Throughout this document, values are a machine-learned model's estimates of what the named functional would produce, not calculations or measurements. Some random noise has been added.

Within the ML-predicted r2SCAN+rVV10 approximation, the relaxed adhesion energy (work per area to split the interface, minimized over which surface keeps the impurity) for the Nb(110)/Ti-ended Ti2AlN(0001) (211 MAX structure) stack with a sheet density of 3.9e14 Cl atoms per cm² between the layers (remark: this method has passed no lab check, and failed one on pairs that react) takes the value 2.1 J/m².
Checked the ML-predicted r2SCAN segregation energy (energy change on moving the dopant from inside the semiconductor to its most stable interface site) for a single Se atom replacing Ge at the interface of Ge(001) with an overlayer of amorphous HfO2 (remark: an idealized interface; a learned potential made the glass) and got about -1.31 eV.
With exchange and correlation described by ML-predicted r2SCAN+rVV10, the relaxed work of separation for Zn(0001) deposited over 8.3e14 O atoms per square centimetre on AlF3(01-12) (rhombohedral trifluoride structure) (remark: this method failed a lab check: a work of adhesion's change between two substrates) is about 0.5 J/m².
The relaxed film-substrate work of separation obtained with ML-predicted r2SCAN for a layer of Be(0001) on a substrate of KBr(110) (rock salt structure) with S impurities at 5.5e14 cm⁻² sandwiched between them (remark: not checked against measurements) is 0.4 J/m².
ML-predicted r2SCAN puts the relaxed work of adhesion for a film of Ni(111) on bixbyite-type Y2O3(110) with C at 6.3 atoms per nm² at the interface (remark: not checked against measurements) at 1.30 J/m2.
